Within ML-HSE06 hybrid DFT, Cr on Sr's site in SrMg3TiN4 [I41/a] (remark: further charges may be stable) is found to have an E(+/0) - E$_{VBM}$ of 1.46 eV. Within ML-HSE06 hybrid DFT, substitutional C on the O site (C$_\text{O}$) in ZrBaSi$_{3}$O$_{9}$ [P-6c2] (remark: further charges may be stable) is found to have an E(+/0) - E$_{VBM}$ of 2.82 eV.